| Crystal | Theory | Remark | Energy of formation [eV/atom] |
|---|---|---|---|
| melt-quenched amorphous TaAlNbSiOx (Ta:Al:Nb:Si = 64:22:8:6) | ML-r2SCAN+rVV10 | a learned potential made the glass | -3.03 |